Task: estimate the ML-r2SCAN+rVV10 with HSE06 band edges result for the NbO(110) [Pm$\bar{3}$m]/Cu$_{3}$VS$_{4}$(110) [P$\bar{4}$3m] interface (remark: this method failed a lab check).
Answer: electron injection barrier 0.57 eV

Q: What does ML-DFT (r2SCAN) give for melt-quenched amorphous Sn$_{27.3}$Mg$_{5.1}$Zn$_{4}$O$_{63.6}$ (remark: a learned potential made the glass)?
A: The static relative permittivity ε$_{r}$ is 14.2.

Task: estimate the ML-DFT (r2SCAN) result for NF$_{3}$ [Fd$\bar{3}$].
Answer: effective hole mass 8.6 m_0

Task: estimate the ML-r2SCAN, quasi-harmonic to first order result for Sr$_{2}$SiMo$_{2}$O$_{10}$ [P2].
Answer: direction-averaged linear expansion coefficient α$_{L}$(300 K) computed with the r2SCAN functional 11.5 ppm/K